Surrogate-model predictions for known or invented materials:

- Y3Ni4Ga2 (space group C2/m, No. 12): ML-DFT-r2SCAN ωp 3.56 eV